According to ML-r²SCAN, Ca₈Ag₂Pd₃Pt₃ (C2/c, No. 15) has a ΔH_f of -0.7 eV/atom.
At the ML-r2SCAN+rVV10 level, Ta₄SnSBr₆Cl₇ (C2/m, No. 12) shows a ΔH_f of -1.3 eV/atom.